Approximate values from a learned model for materials that may not exist.

1. SnAs$_8$Pd$_7$Ru$_{21}$Au$_3$ (I4/mmm, no. 139): ML-DFT (r2SCAN) plasma frequency 3.30 eV